Machine-learning estimates, not calculations

ML-predicted r2SCAN+rVV10 predicts that tetragonal MoO2(100) on a hexagonal Ru7B3(0001) substrate has a work of separation of 2.37 J/m2.

ML-predicted r2SCAN+rVV10 predicts that P21/c Pd7Se2(001) on I4/mcm Hf2Ge(101) has a work of separation of 3.77 J/m2.

ML-predicted r2SCAN+rVV10 gives P213 CoSi(111) on Fm-3m YH2(111) a work of separation of 3.33 J/m2.

ML-predicted r2SCAN+rVV10 predicts that Al(111) deposited on Ga2O3(0001) (corundum type) (remark: this method failed a lab check: a work of adhesion's change between two substrates) has a work of separation of 1.69 J/m2.

ML-predicted r2SCAN+rVV10 predicts that monoclinic Co2Al9(001) on a cubic NbO(100) substrate has a work of separation of 3.55 J/m2.

ML-predicted r2SCAN+rVV10 gives La(001) deposited on MnP-type PtSi(210) (remark: this method has passed no lab check, and failed one on pairs that react) a work of separation of 3.18 J/m2.

ML-predicted r2SCAN+rVV10 gives Rh(001) deposited on rock salt-type KBr(001) (remark: this method failed a lab check: a work of adhesion's change between two substrates) a work of separation of 0.63 J/m2.

ML-predicted r2SCAN+rVV10 gives Amm2 BaTiO3(100) on Fd-3m Si(110) a work of separation of 1.68 J/m2.

ML-predicted r2SCAN+rVV10 predicts that D8m W5Si3(101) on a rhombohedral Zr3O(10-11) substrate has a work of separation of 3.77 J/m2.

ML-predicted r2SCAN+rVV10 predicts that CsCl-type VTc(111) on an orthorhombic Ni2Si(101) substrate has a work of separation of 4.61 J/m2.

ML-predicted r2SCAN+rVV10 predicts that hexagonal La10Si8O3(10-10) on a hexagonal Hf(0001) substrate has a work of separation of 2.69 J/m2.

ML-predicted r2SCAN+rVV10 predicts that hexagonal Sr(0001) on an A15 Nb3Te(110) substrate has a work of separation of 1.81 J/m2.